Estimated by a model fitted to DFT

According to estimated r2SCAN+rVV10, P6_3/mmc RhTe(10-10) with a P-6m2 TaN(10-10) overlayer has a work of separation of 0.5 J/m^2.

At the estimated r2SCAN+rVV10 level, V(110) bonded to HfSi2(111) (remark: this method has passed no lab check, and failed one on pairs that react) shows a work of separation of 4.5 J/m^2.

According to estimated r2SCAN+rVV10, Fm-3m HfN(100) on I41md TaAs(103) has a work of separation of 2.1 J/m^2.

At the estimated r2SCAN+rVV10 level, Nb(110) bonded to MgWO4(−111) (remark: this method failed a lab check: a work of adhesion's change between two substrates) shows a work of separation of 2.1 J/m^2.